ML estimates for possibly hypothetical materials.

Calculations on the Ni(111)–ML HfSe₂ interface with ML-r2SCAN+rVV10 yield a unrelaxed work of separation of 1.13 J/m². Calculations on the Pt(100)–ML HfSe₂ interface with ML-r2SCAN+rVV10 yield a unrelaxed work of separation of 1.46 J/m². Calculations on monolayer HfSe2 on Pt3Sn(111) with ML-r2SCAN+rVV10 yield a unrelaxed work of separation of 0.82 J/m². Calculations on the Pt(110)–ML MoTe₂ interface with ML-r2SCAN+rVV10 yield a unrelaxed work of separation of 1.77 J/m². Calculations on the Mg(0001)–ML SnSe interface with ML-r2SCAN+rVV10 yield a unrelaxed work of separation of 0.66 J/m². Calculations on the TiTe₂–ML SnSe interface with ML-r2SCAN+rVV10 yield a unrelaxed work of separation of 0.36 J/m². Calculations on monolayer BiOBr on In(101) with ML-r2SCAN+rVV10 yield a unrelaxed work of separation of 0.31 J/m². Calculations on the Cr(110)–ML HfS₂ interface with ML-r2SCAN+rVV10 yield a unrelaxed work of separation of 2.41 J/m².